compound, symmetry, theory, result
AgB₂PO₆, C2/c, ML-r²SCAN+rVV10, hole mass 9 m_e
MoZrCa₂O₆, P2₁/c, ML-r²SCAN+U, hole mass 7 m_e
Mg₃O₂H₄, C2, ML-r²SCAN+U, hole mass 2.4 m_e
NiMgGeO₄, Imma, ML-r²SCAN+U, hole mass 2.4 m_e
Mg₃PON₃, Pmn2₁, ML-r²SCAN+rVV10, hole mass 1.8 m_e
Ba₂RbP₅O₁₅, Pc, ML-r²SCAN, hole mass 27 m_e
BiNaOSe, P4/nmm, ML-r²SCAN+rVV10, hole mass 0.6 m_e
BiSe₂, C2/m, ML-r²SCAN+rVV10, hole mass 0.4 m_e
NpSc₃Rb₃S₈, R3̄m, ML-r²SCAN+rVV10, hole mass 9 m_e
RbLiCd3O4, Cm, ML-r²SCAN, hole mass 2.6 m_e
double perovskite RuErSr₂O₆, -, ML-r²SCAN, hole mass 4 m_e
Al₃Hf₂K₃SiO₁₂, P4/mmm, ML-r²SCAN, hole mass 2.3 m_e
Rb2GeSe3, C2/m, ML-r²SCAN+rVV10, hole mass 2.1 m_e
TiCrCdO₆, P4₂nm, ML-r²SCAN, hole mass 1.7 m_e
TiTaMoO6, P-31c, ML-r²SCAN+U, hole mass 5 m_e
Ga₂AlScZr₃O₁₃, C2/c, "ML-r²SCAN, averaged at 300 K, over all directions", mean hole mass 4 mₑ
Mn₂TiMg₂CO₈, P1̄, ML-r²SCAN, hole mass 8 m_e
LaCsSeS, R3m, ML-r²SCAN+rVV10, hole mass 1.4 m_e
Sb₂S₃, R3̄m, ML-r²SCAN, hole mass 0.4 m_e
RbVO(SeO4)2, P212121, ML-r²SCAN, hole mass 14 m_e
C14H12CuN2O8Te2, P-1, ML-r²SCAN+rVV10, hole mass 13 m_e
CrNa₂F₅, C2/c, ML-r²SCAN+U, hole mass 29 m_e
Y₂O₆, P4₂/n, ML-r²SCAN, hole mass 6 m_e
Si₂H₈CaO₆P₂, P1, ML-r²SCAN+rVV10, hole mass 6 m_e
Ga₂HgSe₃, P2₁/m, ML-r²SCAN, hole mass 0.7 m_e
Zn₃V₄MgO₁₄, Ima2, ML-r²SCAN+rVV10, hole mass 5 m_e
LaSrAsTe, R3m, ML-r²SCAN+rVV10, hole mass 0.7 m_e
(H₃S)₂SnCl₆·8H₂O, P2₁/c, ML-r²SCAN+rVV10, hole mass 13 m_e
UIn₂I₄F₂, Cc, ML-r²SCAN+U, hole mass 3.0 m_e
RaHAt, P4/nmm, "ML-r²SCAN+rVV10, without spin-orbit coupling, averaged at 300 K, over all directions", mean hole mass 1.0 mₑ
Sr₃GaB₃O₉, R3̄, ML-r²SCAN, hole mass 14 m_e
Fe₂SrSe₃, Pm, ML-r²SCAN+rVV10, hole mass 2.5 m_e